Estimates from a network trained on simulations for known or invented materials (not first-principles results)

compound & space group & system & functional & remark & result \\
\hline
Zn$_{4}$Ga$_{2}$O$_{7}$ & P6$_{3}$/mmc, No. 194 & neutral Zn-site vacancy (V$_\text{Zn}$), Zn-rich & ML-r2SCAN & - & formation enthalpy 5.95 eV \\
YTl2Te2OsO11 & Cmmm & at 300 K & ML-r2SCAN & - & lattice thermal conductivity without isotope scattering 2.86 W m-1 K-1 \\
K$_{2}$BaPuO$_{6}$ & P2$_{1}$/c, No. 14 & - & ML-r2SCAN & - & electronic dielectric constant 3.98 \\
Be4B on H-terminated diamond(110) & - & - & ML-r2SCAN & - & interfacial energy γ 0.81 J m⁻² \\
TiCu$_{2}$TeO$_{6}$ & C2/c, No. 15 & titanium–copper anti-site defect pair, charge: 0 & ML-r2SCAN & - & defect formation energy E$_{form}$ of a closely spaced antisite pair 1.12 eV \\
NbIr$_{3}$ (100) deposited on Ba$_{3}$P$_{4}$ (010) & - & - & ML-r2SCAN+rVV10 with HSE06 band edges & this method failed a lab check & n-type Schottky barrier height 0.48 eV \\
(110)-oriented La$_{2}$SO$_{4}$ surface & C2/c, No. 15 & - & ML-r2SCAN+U & - & specific surface energy 0.66 J m⁻² \\
ThO$_{2}$ & P$\bar{3}$m1, No. 164 & - & ML-r2SCAN+rVV10 & - & estimated VBM–CBM gap 4.69 eV \\
Al$_{3}$Hf/a-HfSiO$_{4}$ & - & - & ML-r2SCAN & a learned potential made the glass; this method failed a lab check & effective gate work function φ$_{m}$,eff 3.90 eV \\
monolayer PtTe2 on Sb(0001) & - & - & ML-r2SCAN+rVV10 & - & unrelaxed interfacial cleavage energy 0.31 J m⁻² \\
amorphous silicon-arsenic-tellurium (30 at.% Si, 12 at.% As and 58 at.% Te) & - & - & ML-r2SCAN+D3 & a learned potential made the glass & ΔE$_{f}$ 0.03 eV/atom \\
Y$_{2}$MgGeO$_{6}$ & R$\bar{3}$, No. 148 & Y-site Sc (Sc$_\text{Y}$) & ML-DD-RSH-CAM & further charges may be stable & E(+/0) - E$_{VBM}$ 1.36 eV \\
WFe$_{3}$H$_{4}$ & P6$_{3}$/mmc, No. 194 & - & ML-PBEsol & - & G 120 GPa \\
NaB$_{13}$C$_{2}$ & Pmn2$_{1}$, No. 31 & neutral Na-site vacancy (V$_\text{Na}$), Na-rich & ML-r2SCAN & - & formation enthalpy 1.92 eV \\
(0001)-oriented SrBi$_{4}$Te$_{7}$ surface & P$\bar{3}$m1, No. 164 & - & ML-r2SCAN+rVV10 & - & valence band maximum below the vacuum level 5.69 eV \\
Sr0.5Pb0.5Hf0.25Ti0.75O3/LaScO3 on KTaO3(001) & - & - & an ML model of a dielectric-dependent hybrid+SOC & this method failed a lab check & CBM of LaScO$_{3}$ relative to Sr$_{0.5}$Pb$_{0.5}$Hf$_{0.25}$Ti$_{0.75}$O$_{3}$ 2.65 eV \\
amorphous Co40Fe33Ta16Nb11 & - & - & ML-r2SCAN & a learned potential made the glass; the modulus is about 15% above a fully relaxed glass's & tensile modulus 155 GPa \\
(112)-oriented Mg$_{5}$Ga$_{4}$Ge surface & P4/mmm, No. 123 & - & ML-r2SCAN & - & vacuum work function 3.83 eV \\
Tl12Sn6Ge12Te9I20Cl10 & P-3m1 & - & ML-r2SCAN+rVV10 & - & estimated VBM–CBM gap 0.78 eV \\
Li4Ho3BiTe8 & R-3m & Bi and Ho on each other's sites, charge: 0 & ML-r2SCAN+rVV10 & - & defect formation energy E$_{form}$ of a closely spaced antisite pair 0.00 eV \\
TaNbN & P4/nmm & - & ML-r2SCAN & - & room-temperature resistivity 20.9 uOhm cm \\
SrSnSe$_{2}$ & P4/mmm, No. 123 & - & ML-HSE06 & - & estimated VBM–CBM gap 0.36 eV \\
amorphous In84Mg16 oxynitride with 58% N & - & - & ML-r2SCAN & a learned potential made the glass & low-frequency dielectric constant 18.1 \\
Ca$_{5}$LaIn$_{2}$ClO$_{10}$ & P$\bar{1}$, No. 2 & at 300 K & ML-r2SCAN & - & lattice thermal conductivity without isotope scattering 2.50 W m-1 K-1 \\
HfAl3 on c-BN(001) & - & - & ML-r2SCAN with HSE06 band edges & this method failed a lab check & n-type Schottky barrier height 2.84 eV \\
Al3Sc(111) on TiO2(101) (anatase structure) & - & - & ML-r2SCAN+rVV10 & this method failed a lab check & work of separation W$_{sep}$ 1.18 J m⁻² \\
NiMnSbO$_{6}$ & P$\bar{3}$1c, No. 163 & - & ML-r2SCAN+U & - & B$_{0}$ 159 GPa \\
PtAl$_{2}$/BP (001) interface & - & - & ML-r2SCAN & - & interfacial energy γ 1.32 J m⁻² \\
Ac$_{3}$GeN & Pm$\bar{3}$m, No. 221 & - & ML-r2SCAN & - & G 36.9 GPa \\
amorphous Si$_{28}$Sr$_{11.4}$O$_{46.6}$N$_{13.9}$ & - & - & an ML model of a learned potential & - & mass density (ρ) 3.16 g/cm³ \\
ordered Cd$_{0.5}$Zn$_{0.5}$Te & Cm, No. 8 & Zn-site Li (Li$_\text{Zn}$), in the growth that favours it most & ML-r2SCAN+rVV10 with HSE06 band edges & further charges may be stable & formation energy ΔE$_{f}$ with the Fermi level at the center of the bandgap -0.09 eV \\
Sr$_{3}$Cu$_{2}$O$_{5}$ & Immm, No. 71 & copper–strontium anti-site defect pair, charge: 0 & ML-r2SCAN & - & defect formation energy E$_{form}$ of a closely spaced antisite pair 3.50 eV \\